Q: What does ML-r²SCAN+rVV10 give for C10H23N2O2BS2 [P-1]?
A: The ΔH_f is -0.3 eV per atom.

Task: estimate the ML-DFT (r2SCAN) result for Ag8CuY8Eu2 [P2/m].
Answer: ΔH_f -0.3 eV per atom

Q: What does ML-DFT (r2SCAN) give for Ta6CaGe [Pm]?
A: The ΔH_f is -0.1 eV per atom.

Task: estimate the ML-DFT (r2SCAN) result for Eu2Pt3Sb [R-3m].
Answer: ΔH_f -1.0 eV per atom

Q: What does ML-r²SCAN+rVV10 give for MgCr2O6·6H2O [P-1]?
A: The ΔH_f is -1.4 eV per atom.

Q: What does ML-DFT (r2SCAN) give for RhOsHf2 [Fm-3m]?
A: The ΔH_f is -0.8 eV per atom.

Q: What does ML-DFT (r2SCAN) give for Pd8O2Mg [Immm]?
A: The ΔH_f is -0.4 eV per atom.

Task: estimate the ML-r²SCAN+rVV10 result for Te9H6Br2Cl2N4O2 [P-1].
Answer: ΔH_f -0.3 eV per atom